Estimates, from a fitted model

ML-estimated lattice parameter c [Angstrom]
Dy2Zn6N4Ni (R-3m, No. 166): 20.8
TiGa4 (P4/mbm, No. 127): 5.5
Pr3Ir2C6 (P63/m): 8.5
ZrFe2Si2 (I4/mmm, No. 139): 9.1
V2Hg (I4/mmm): 8.0
LiNaS (P4/nmm, No. 129): 6.2
PrCuAsO (R-3m, No. 166): 11.6
SrMnAsF (P4/nmm): 9.0
Ce4Ti2S3O7 (I41/amd, No. 141): 13.3
Ge0.82Si0.18O2 (P3121, No. 152): 8.1
Li2AlGaSe4 (I-4, No. 82): 10.8
Ni3BH3O6 (P63/m, No. 176): 5.7
Ag0.8Cu0.2 (P63/mmc): 7.5
LaPd4Sn2 (I-4c2, No. 120): 7.9
Eu3Bi2O6 (R-3c, No. 167): 11.8
K2Rh9S11 (R-3c, No. 167): 10.6